## hexagonal LaZn₅(101̄0)/cubic SnTe(100) Schottky contact, coincidence cell 4
ML-r²SCAN+rVV10 with HSE06 band edges results
remark: this method failed a lab check
electron barrier: 0.29 eV

## stannite Cu₂BeSnS₄, substitutional Al on the Be site
ML-r²SCAN with HSE06 band edges results
remark: further charges may be stable
transition level above valence band (+1/0): 1.11 eV

## cubic SrTiO₃(100) with a half-Heusler DyNiSb(110) overlayer
ML-r²SCAN+rVV10 with HSE06 band edges results
remark: 4f levels left out
valence offset (film less substrate): 3.20 eV

## Gd on top of N-terminated diamond(111)
ML-r²SCAN with HSE06 band edges results
remark: this method failed a lab check; 4f levels left out
electron barrier: 2.35 eV

## Zr₃Ir in Pmm2
ML-HSE06 results
estimated band gap: 0.00 eV

## amorphous Pb₀.₃₆Te₀.₃₅Ga₀.₁₈Ta₀.₁₁O₁.₆₀₅
ML-r²SCAN+rVV10 results
remark: a learned potential made the glass
density: 6.74 g/cm³

## RbIn(OH)Cl in P2₁/m
ML-r2SCAN results
energy of formation: -1.46 eV per atom

## ZrSiSe contact to 1L-SnSe₂
ML-r²SCAN+rVV10 results
unrelaxed work of separation: 0.25 J/m²

## Na₂Fe₉Ni₆AsPt₆ in P3m1
ML-PBEsol results
shear modulus: 45.8 GPa

## CaBeH4 in Ama2
ML-r2SCAN results
hole mass: 0.92 m_e

## Sr₂MgO₂F₂ in I4/mmm
ML-r2SCAN results
mean electron mass: 0.49 electron masses

## La₀.₆₄Sn₀.₀₄Ge₀.₃₂ glass
ML-r²SCAN+rVV10 results
remark: a learned potential made the glass
formation energy: -0.59 eV/atom

## Cd2SeS in P-4m2, N on Se's site
ML-HSE06 results
remark: further charges may be stable
transition level above valence band (0/-1): 0.39 eV

## Zr₀.₆₉Fe₀.₃₁ glass
ML-r2SCAN results
remark: a learned potential made the glass
formation energy: 0.10 eV/atom

## IH4ZnPO4·H2O in Pmn21, (121) surface, from the bulk band edges
ML-r²SCAN+U+rVV10 results
ionization potential: 7.03 eV

## WSi-terminated W₅Si₃(110) covered by Rh(001)
ML-r²SCAN+rVV10 results
remark: this method failed a lab check
work of separation: 5.71 J/m²

## S₂I₂ in Aea2, (211) surface
ML-r²SCAN+rVV10 results
surface energy: 0.16 J/m²

## AgBSCl₂ in P3m1
an ML model of an optimally tuned hybrid with spin-orbit coupling results
estimated band gap: 4.89 eV

## Fm-3m CsH(100) on Fd-3m Ge(110), fit 2
ML-r²SCAN+rVV10 with HSE06 band edges results
valence offset (film less substrate): -0.44 eV

## amorphous yttrium silicon oxynitride (Si/(Y+Si) = 0.4, N/(N+O) = 0.1)
ML-r²SCAN+rVV10 results
remark: a learned potential made the glass
formation energy: -3.33 eV/atom

## CaCu2Zn10 in Fmmm
ML-r2SCAN results
estimated band gap: 0.00 eV

## Ta2AlC on Ge(001)
ML-r2SCAN results
interface energy: 0.85 J/m²

## GaNbMoO₇ in P1
ML-r2SCAN results
hole mass: 4.6 m_e

## CdZn₄O₅ in I4̄m2, substitutional N on the O site
ML-r²SCAN with HSE06 band edges results
remark: further charges may be stable
transition level above valence band (0/-1): 1.62 eV

## Sr₃Al₈In₂As₁₁P in Imm2, at a temperature of 300 K
ML-r²SCAN+rVV10 results
isotopically pure lattice thermal conductivity: 2.13 W/(m K)

## TaB on top of Si(110)
ML-r2SCAN results
interface energy: 1.64 J/m²

## CoPb/a-SiO₂
ML-r2SCAN results
remark: a learned potential made the glass; this method failed a lab check
effective work function: 3.96 eV

## Sr3WO6 in R-3, Cr on Sr's site
ML-HSE06 results
remark: further charges may be stable
transition level above valence band (+1/0): 3.39 eV

## orthorhombic YF₃(101) with a trigonal CaZn₂As₂(0001) overlayer
ML-r²SCAN+rVV10 with HSE06 band edges results
valence offset (film less substrate): 6.82 eV

## crystalline Hf₃Tl/a-ZrO₂
ML-r2SCAN results
remark: a learned potential made the glass
unrelaxed work of separation: 4.12 J/m²

## Li6GeSbS2 in I4/mmm
ML-HSE06 results
estimated band gap: 0.04 eV

## amorphous zirconium aluminum oxynitride (Al/(Zr+Al) = 0.39, N/(N+O) = 0.67)
ML-r²SCAN+rVV10 results
remark: a learned potential made the glass
Young's modulus: 160 GPa